ML estimates for known or invented materials (not first-principles results):

Calculations on glassy aluminum strontium barium calcium oxynitride (Al₀.₅₈Sr₀.₂₂Ba₀.₁₄Ca₀.₀₆O₀.₈N₀.₃₂₇) with ML-r2SCAN with HSE06's shift (remark: a learned potential made the glass; this method failed a lab check) yield an estimated optical gap E_opt from Tauc extrapolation of 3.72 eV.

Calculations on glassy B₀.₆₂Ta₀.₃₈O₁.₈₈ with ML-r2SCAN with HSE06's shift (remark: a learned potential made the glass; this method failed a lab check) yield an estimated optical gap E_opt from Tauc extrapolation of 5.06 eV.

Calculations on amorphous Si64Ca19Al17 oxide with ML-r2SCAN with HSE06's shift (remark: a learned potential made the glass; this method failed a lab check) yield an estimated optical gap E_opt from Tauc extrapolation of 6.77 eV.

Calculations on glassy Te₀.₄₉Ga₀.₃₁Se₀.₂ with ML-r2SCAN with HSE06's shift (remark: a learned potential made the glass; this method failed a lab check) yield an estimated optical gap E_opt from Tauc extrapolation of 0.89 eV.

Calculations on glassy Se₀.₇₈Te₀.₂₂ with ML-r2SCAN with HSE06's shift (remark: a learned potential made the glass; this method failed a lab check) yield an estimated optical gap E_opt from Tauc extrapolation of 1.04 eV.

With ML-r2SCAN with HSE06's shift, we obtain for glassy La₀.₅₈Hf₀.₃₂Ga₀.₀₅Pb₀.₀₅O₁.₆₄ (remark: a learned potential made the glass; this method failed a lab check) an estimated optical gap E_opt from Tauc extrapolation of 4.44 eV.

Calculations on glassy B₀.₄₅Mg₀.₃₆Pb₀.₁₄Si₀.₀₅O₁.₂₈ with ML-r2SCAN with HSE06's shift (remark: a learned potential made the glass; this method failed a lab check) yield an estimated optical gap E_opt from Tauc extrapolation of 4.72 eV.

Calculations on amorphous Ca10Se79Te11 with ML-r2SCAN with HSE06's shift (remark: a learned potential made the glass; this method failed a lab check) yield an estimated optical gap E_opt from Tauc extrapolation of 1.26 eV.